# Machine-learning estimates

At the ML-r²SCAN+rVV10 with HSE06 band edges level, the Pd(110)/monolayer antimonene junction (remark: this method failed a lab check) shows a Schottky barrier height for electrons of 1.03 eV.
At the ML-HSE06 level, Bi2 Nd1 O6 Sc1 (space group R3) shows an electronic contribution to the dielectric constant of 4.93.
At the ML-r²SCAN+rVV10 with HSE06 band edges level, a La-on-Ba substitution (La_Ba) in Ba1 Se1 (space group P6_3mc) (in the growth environment that most promotes this defect) (remark: further charges may be stable) shows an E_form (E_F at midgap) of -0.68 eV.
According to ML-HSE06, Ag1 Co1 Ni3 O6 (space group R-3c) has an estimated electronic band gap of 0.03 eV.
According to ML-PBEsol, Al3 Mg21 N10 Ta2 (space group P-3m1) has a heat of formation of -0.68 eV per atom.
At the ML-r²SCAN level, a neutral vacancy on the Ge sublattice (V_Ge) in B2 Ge1 (space group P6/mmm) (Ge-rich growth conditions) shows an E_f of -0.24 eV.
According to ML-r²SCAN, a PtSb electrode on amorphous ZrO2 (remark: a learned potential made the glass; this method failed a lab check) has a Φ_m,eff of 4.69 eV.
At the ML-r²SCAN level, the (110) Al2 Ge1 S1 surface (space group I-42d) shows an ionisation energy of 5.25 eV.
According to ML-r²SCAN, Ag6 Be3 Ge2 O12 Sn1 (space group P-3m1) has an electronic contribution to the dielectric constant of 5.11.
According to ML-r²SCAN, C4 Hg2 Sc2 Ta3 (space group P-3m1) has a plasma energy ħω_p of 3.44 eV.
At the ML-r²SCAN+rVV10 level, TbAg4Ge2Sb2Te11 (space group P2/m) shows a G of 19.4 GPa.
According to ML-RPBE, the (10-10) Ga1 N2 Sc3 surface (space group P6_3/mmc) has a *OOH adsorption energy ΔE from RPBE of 1.86 eV.
At the ML-PBEsol level, the (11-22) surface of Sc5Sn3 (space group P63/mcm) shows a work function of 3.73 eV.
At the ML-r²SCAN+rVV10 level, Pt3Sn(111) on Ti2N(110) (anti-rutile type) (remark: this method failed a lab check) shows an ideal work of separation (W_sep) of 3.97 J m⁻².
According to ML-PBE0, B2 O4 Sr1 (space group Cccm) has a heat of formation of -2.76 eV per atom.
According to ML-optB86b-vdW, Cl4 H1 O6 Sc5 (space group Cmc2_1) has a heat of formation of -3.03 eV per atom.
At the ML-r²SCAN+rVV10 with HSE06 band edges level, the Sb(0001)/monolayer WS2 junction (remark: this method failed a lab check) shows a Schottky barrier height for electrons of 0.40 eV.
At the ML-r²SCAN+U level, the K–Rb antisite pair in K1 O8 Rb3 Ru2 (space group P-3m1) (charge: 0) shows a site-exchange energy for two neighboring atoms of 0.26 eV.
At the ML-r²SCAN level, the (110) surface of NiRh3C (space group Pm-3m) shows a work function of 4.52 eV.
At the ML-r²SCAN+rVV10 with HSE06 band edges level, trirutile ZnSb2O6(100) contacted by monoclinic TiO(20-1) (remark: this method failed a lab check) shows a Schottky barrier height for electrons of -0.60 eV.
At the ML-r²SCAN level, Ca1 Ni2 Y1 (space group P4/mmm) shows an estimated electronic band gap of 0.00 eV.
At the ML-r²SCAN with hybrid band edges level, the amorphous InTaO4/GaP interface (remark: a learned potential made the glass; this method failed a lab check) shows a conduction-band offset ΔE_c (barrier for electrons) of 0.01 eV.
According to ML-r²SCAN, the Ag–Ru antisite pair in Ag3 La1 O12 Ru4 (space group Im-3) (charge: 0) has a site-exchange energy for two neighboring atoms of 2.33 eV.
At the ML-HSE06 level, the (001) As3 P1 Sn2 Zn2 surface (space group C2) (from the bulk band edges) shows an ionisation energy of 4.85 eV.
According to ML-r²SCAN+rVV10, the (001) surface of Mg2Zn2N2FCl (space group Pbca) has an ionisation energy of 5.20 eV.
According to ML-r²SCAN, MnZn12CuRh (space group Pmmm) has a G of 47.3 GPa.
At the ML-r²SCAN level, Ca2 Ir2 Sn1 Zn3 (space group Cm) shows an estimated electronic band gap of 0.00 eV.
According to ML-r²SCAN+rVV10, ScCuIn2 (space group I4/mmm) has a G of 46.3 GPa.
At the ML-r²SCAN+D3 level, amorphous As15Si8Se77 (remark: a learned potential made the glass) shows an estimated band gap excluding tail states of 1.73 eV.
According to ML-r²SCAN+rVV10, the (001) C14H14CdN2O5 surface (space group P-1) (from the bulk band edges) has an ionisation energy of 6.05 eV.
According to ML-r²SCAN+rVV10, Ga4 Sb2 Sn1 Te1 (space group P-42_1m) has an isotopically pure average lattice thermal conductivity at 300 K (r2SCAN, BTE) of 14.7 W m-1 K-1.
According to ML-r²SCAN, a dilute Mg dopant in Nb has a heat of solution ΔH_sol from the pure element of 0.73 eV.